Surrogate-model predictions for materials that may not exist (not simulated directly).

When a La2ScC3(001) slab (No. 12) is calculated with ML-r2SCAN meta-GGA, the work function φ is 2.59 eV. When C on S's site in RuPS (P21/c) is calculated with ML-r2SCAN with HSE06 band edges (remark: further charges may be stable), the charge-state transition level (+/0) referenced to the VBM is 0.45 eV. We ran ML-r2SCAN with HSE06 band edges on fluorine at the oxygen position in GeO2 (germanium dioxide) (No. 136) (in the growth that favours it most) (remark: further charges may be stable) and found that its formation energy with the Fermi level at midgap is -0.33 eV. We ran an ML model of a dielectric-dependent hybrid+SOC on a PbTiO3/LaScO3 heterostructure (substrate: PrScO3(001)) (remark: this method failed a lab check) and found that its barrier height for holes going from PbTiO3 to LaScO3 is 1.12 eV. We ran ML-r2SCAN meta-GGA on LiAl2Fe4Ni11Ir2 (No. 1) and found that its bulk elastic modulus is 196 GPa. We ran ML-GGA-PBEsol on Sr3Si4 (No. 140) and found that its modulus of rigidity is 33.3 GPa. When amorphous Ga32S26Te22Sb20 is calculated with an ML model of a learned potential, the mass density is 4.80 g/cm³. We ran ML-r2SCAN+rVV10 on a HgMn3Te4(100) slab (No. 215) and found that its ionisation energy is 5.63 eV. We ran ML-r2SCAN meta-GGA on a-SiO2/(V,Ce)Ox/a-HfO2 (V:Ce = 75:25 in the interlayer) (remark: a learned potential made the glass; this method failed a lab check; the HfO2 is largely crystalline) and found that its threshold-voltage change (ΔVTH) is -0.356 V. We ran ML-r2SCAN+U+rVV10 on Cs2CoCl4 (cesium tetrachlorocobaltate) (No. 62) and found that its effective mass of electrons is 29 m_e. We ran ML-r2SCAN meta-GGA on amorphous ZrO2-SiO2-MgO (molar ratio 74:15:11) (remark: a learned potential made the glass) and found that its low-frequency dielectric constant is 19.0. When F migration by the vacancy mechanism in Sr3Y(CN2)2F5 (Cm) (charge: -1, path: the easiest) is calculated with ML-r2SCAN on a learned potential's paths, the migration barrier Em is 0.60 eV.